Machine-learning estimates for possibly hypothetical materials (not calculations).

crystal & symmetry & case & functional & remark & result \\
\hline
BaC2La5Sn3 & I4/mcm & - & ML-r2SCAN & - & Drude plasma energy ħΩ_p 1.43 eV \\
ScInGeBr6 & P312 & - & ML-r2SCAN+rVV10 & - & effective mass (holes) 1.12 mₑ \\
ML ZrS2 on an IrTe2 electrode & - & - & ML-r2SCAN+rVV10 with HSE06 band edges & this method failed a lab check & Schottky barrier Φn 0.30 eV \\
IrO6Y3 & R-3 & Zr(Y) defect & an ML model of the study of a defect (r2SCAN, against HSE06's band edges, with one trapped carrier's self-interaction removed) & further charges may be stable & defect formation enthalpy at mid-gap EF under the growth conditions most favourable to the defect 2.02 eV \\
Ag2Gd3Ir6(211) surface & Im-3m & - & ML-r2SCAN & - & surface formation energy 1.77 J/m² \\
O12Si3Tl4 & Pmma & - & ML-r2SCAN & - & r2SCAN-BTE orientationally averaged lattice thermal conductivity at 300 K in the isotopically pure limit 1.77 W/(m·K) \\
GaLi3P2(010) surface & Ibam & from the bulk band edges & ML-HSE06 & - & ionization energy 4.07 eV \\
Er4GeS3(01-18) surface & R-3m & - & an ML model of the study of adsorption in HSE06+D4 (starting from r2SCAN+rVV10's structures) & - & ΔE_ads of H (HSE06-D4) -0.15 eV \\
PbHf0.25Ge0.75O3/KTaO3 on PbZr0.75Sn0.25O3(001) & - & - & an ML model of a dielectric-dependent hybrid with spin–orbit coupling & this method failed a lab check & conduction-band offset (KTaO3 minus PbHf0.25Ge0.75O3) 0.05 eV \\
Cu2Ge2Tm & I4/mmm & - & ML-r2SCAN+rVV10 & 4f levels left out & estimated electronic band gap 0.00 eV \\
Sn2US4I & C2/m & - & ML-r2SCAN+rVV10 & - & electron band mass 9.3 mₑ \\
interface of SrZrO3 with KTaO3, (001) orientation, at the in-plane lattice constant of NaSbO3 & - & - & an ML model of a dielectric-dependent hybrid with spin–orbit coupling & this method failed a lab check & valence-band offset (SrZrO3 minus KTaO3) 0.00 eV \\
amorphous W61Si39 oxide & - & - & ML-r2SCAN+rVV10 & a learned potential made the glass & tensile modulus 41.5 GPa \\
BaTmCuS3 & P212121 & - & ML-r2SCAN & - & electron band mass 0.63 mₑ \\
amorphous Zr0.67Ba0.28Ge0.05O1.72 & - & - & ML-r2SCAN+rVV10 & a learned potential made the glass & density (d) 5.27 g/cm3 \\
Br11Cs2PbRb2Tc & C222 & - & ML-r2SCAN+rVV10 & - & estimated electronic band gap 0.57 eV \\